Neural-network predictions for real and hypothetical materials

ML-r²SCAN run on NaMg3C (Pmmm) finished: shear modulus = 24.1 GPa
ML-r²SCAN+rVV10 run on non-crystalline silicon barium aluminum boron oxynitride (Si0.43Ba0.24Al0.19B0.14O0.7N0.597) (remark: a learned potential made the glass) finished: formation energy = -2.18 eV/atom
ML-HSE06 run on AlNbO4 (C2/m) finished: electronic permittivity = 3.71
ML-HSE06 run on Sr3K2I8 (C2/m) finished: estimated band gap = 5.08 eV
ML-r²SCAN+rVV10 run on Sc4Sb3As (Cmmm) finished: bulk modulus = 77 GPa
ML-r²SCAN run on Sr7MgInNi3Sn4 (P-4m2) finished: plasma frequency = 2.40 eV
ML-r²SCAN run on Au4MgSr2Ge3 (P-4m2) finished: plasma frequency = 4.60 eV
ML-r²SCAN run on Sc2In(AsO4)3 (Imma) finished: hole mass = 2.74 m_e